Estimated by a model fitted to DFT

Task: estimate the surrogate r²SCAN+rVV10 result for Fm-3m Ag(111) on P4/nmm InBi(001).
Answer: separation work 0.93 J m⁻²